Estimates for ideal, clean interfaces

monoclinic NbSb$_{2}$ (10$\bar{1}$) deposited on hexagonal Ru$_{7}$B$_{3}$ (0001) by estimated r2SCAN+rVV10 -> work of separation 2.85 J/m²
hexagonal Ta$_{2}$AlC (0001) deposited on tetragonal Hf$_{3}$Ge$_{2}$ (100) by estimated r2SCAN+rVV10 -> work of separation 4.01 J/m²
P4/nmm ThOTe(001) on I4/mcm TlInTe2(110) by estimated r2SCAN+rVV10 -> work of separation 0.28 J/m²
orthorhombic LaRh (001) deposited on cubic ZrRu (110) by estimated r2SCAN+rVV10 -> work of separation 2.75 J/m²
orthorhombic Cu$_{2}$GeTe$_{3}$ (010) deposited on hcp Os (0001) by estimated r2SCAN+rVV10 -> work of separation 2.23 J/m²
cubic TmAu (111) deposited on cubic LaSe (100) by estimated r2SCAN+rVV10 -> work of separation 1.47 J/m²
Pnma Sb2S3(100) on Fm-3m Na2Se(110) by estimated r2SCAN+rVV10 -> work of separation 0.31 J/m²
orthorhombic ZrSi (010) deposited on hexagonal Mg (0001) by estimated r2SCAN+rVV10 -> work of separation 2 J/m²